Machine-learned estimates follow: all values approximate what the named method would give, and none is a calculation or measurement. Some random noise has been added.

The impurity-modified work of separation for the Ag(001)/fluorite-type CaF2(111) interface with 4.5 hydrogen atoms per square nanometre (remark: this method failed a lab check: a work of adhesion's change between two substrates), according to ML-predicted r2SCAN+rVV10, is about 0.3 J m-2.
Estimated trapping energy (energy released when the neutral cluster binds one more neutral interstitial) for the dopant-decorated vacancy C3V in Si after capturing a single platinum interstitial (ML-predicted HSE06 hybrid DFT): 3.1 eV.
Property: capture energy (drop in energy on adding one neutral interstitial to the neutral cluster); system: the Be2V cluster in diamond cubic Si (Fd3̄m) after capturing a single carbon interstitial; ML-predicted HSE06 hybrid DFT value: 4.6 eV.
Based on ML-predicted r2SCAN meta-GGA, the segregation energy per atom (most stable interface position minus a position inside the semiconductor) for zirconium at an interstitial site at the SiGe(110) face beneath a layer of IrSi (remark: an idealized interface) is estimated at about -3.4 eV.
The short answer is that the ML-predicted r2SCAN meta-GGA relaxed work of separation (impurity left on the energetically preferred surface) for the Au(001)/CrB-type VB(111) junction incorporating carbon at a coverage of 0.67 ML (remark: not checked against measurements) is 1.1 J m-2.
ML-predicted HSE06 hybrid DFT stepwise interstitial binding energy for the sodium interstitial held at a single N2V defect in Si (remark: all defects neutral): 3.8 eV.
Evaluating the capture energy (drop in energy on adding one neutral interstitial to the neutral cluster) for an interstitial vanadium atom added to a cluster of four In substituted next to a vacancy in diamond-cubic Ge with ML-predicted HSE06 hybrid DFT gives about 1.91 eV.
Question: For one nitrogen atom adsorbed on the sheet as a nearest neighbour of one oxygen atom in place of a host Se atom in monolayer MoSe2, what is the defect binding energy (pair and separate parts all uncharged, positive means bound) in ML-predicted HSE06 hybrid DFT? Answer: -0.51 eV.
Applied to a complex of rhenium replacing gallium and antimony replacing oxygen in monoclinic gallium sesquioxide, ML-predicted HSE06 hybrid DFT gives the binding energy of the complex (neutral pair from neutral constituents, energy cost of separating the pair) as about -0.1 eV.
The entry for the $\mathrm{Pt_{i}}$–$\mathrm{La_{Si}}$ pair in Si-I records the ML-predicted HSE06 hybrid DFT binding energy for neutral pair from neutral constituents (energy released on pairing) as 2.8 eV.
As for Ni on Be's site next to interstitial Na in wurtzite BeO (P63mc), the complex binding energy for neutral defects (positive if bound) with ML-predicted HSE06 hybrid DFT comes out at about 2.4 eV.
If you need the relaxed interfacial work of separation for Au(111) on rock salt-type KCl(001) with oxygen at an areal density of 11.1 nm^-2 where the two meet (remark: not checked against measurements), ML-predicted r2SCAN meta-GGA gives 0.2 J m-2.
